Machine-learning estimates, not calculations

Task: estimate the surrogate r2SCAN+rVV10 result for a Cmcm CrB(010)/P4$_2$/mnm ZnF$_2$(110) junction (remark: this method failed a lab check: work of separation).
Answer: work of separation 1.48 J/m2

Q: What does surrogate r2SCAN+rVV10 give for a P6$_3$/mmc Hf$_2$S(0001)/P6$_3$/mmc Nb$_2$AlC(0001) junction?
A: The work of separation is 4.25 J/m2.